Surrogate-model predictions

With estimated r²SCAN, we obtain for migration of the W_Ir–v_Ir pair in Ir a migration barrier of 2.56 eV.

Calculations on interstitial antimony diffusion in bulk 2H-WSe₂ (1- charge state) with surrogate HSE06 yield a migration barrier of 1.11 eV.

Calculations on interstitial manganese diffusion in Ge (3+ charge state) with ML-estimated r²SCAN yield a migration barrier of 0.62 eV.

Calculations on Li migration by the vacancy mechanism in Al2O3 (R-3c) (corundum, on Al's site, paired with a vacancy of Al, charge -5) with ML-r²SCAN yield a migration barrier of 2.19 eV.

Calculations on migration of the F_Si–v_Si pair in C54 TiSi₂ with estimated r²SCAN yield a migration barrier of 1.17 eV.

Calculations on interstitial nitrogen diffusion in orthorhombic YF₃ (1+ charge state) with ML-HSE06 yield a migration barrier of 1.35 eV.

Calculations on interstitial vanadium diffusion in bulk 2H-MoS₂ (2+ charge state) with ML-HSE06 yield a migration barrier of 1.4 eV.

Calculations on migration of the Br_C–v_C pair in rock-salt TiC with ML-r²SCAN yield a migration barrier of 4.23 eV.

Calculations on migration of the Ge_Zn–v_Zn pair in ZnSe (2- charge state) with ML-r²SCAN yield a migration barrier of 1.6 eV.

With surrogate r²SCAN, we obtain for migration of the Sn_Si–v_Si pair in Si (2- charge state) a migration barrier of 1.54 eV.

With ML-predicted r²SCAN, we obtain for migration of the Sb_N–v_N pair in TiN a migration barrier of 3.97 eV.

Calculations on interstitial gold diffusion in InP (1- charge state) with estimated r²SCAN yield a migration barrier of 0.71 eV.

Calculations on Y migration by the vacancy mechanism in SnO2 (P42/mnm) (rutile, on Sn's site, paired with a vacancy of Sn, charge -5) with ML-estimated r²SCAN yield a migration barrier of 2.78 eV.

Calculations on interstitial platinum diffusion in GaP (2+ charge state) with ML-r²SCAN yield a migration barrier of 1 eV.

With ML-estimated r²SCAN, we obtain for interstitial chromium diffusion in bulk 2H-WS₂ (2+ charge state) a migration barrier of 1.03 eV.

With ML-estimated HSE06, we obtain for vanadium migration by the interstitial mechanism in AlN (P63mc) (wurtzite, charge +3) a migration barrier of 2.06 eV.